InPtGa (Cm)
functional: ML-r2SCAN meta-GGA
absorption cross section per unit volume of a small sphere in water from 400 to 700 nm: 18 μm²/μm³

TiZnNb6 (Fm-3m)
functional: ML-r2SCAN meta-GGA
absorption cross section per unit volume of a small sphere in water from 400 to 700 nm: 13 μm²/μm³